Values estimated by a neural network for real and hypothetical materials

| crystal | symmetry | method | result |
|---|---|---|---|
| LiZr2S4 | Fd-3m | ML-HSE | predicted band-gap energy 0.00 eV |
| CuGa3V3Al9O24 | F222 | ML-r²SCAN | enthalpy of formation -2.81 eV per atom |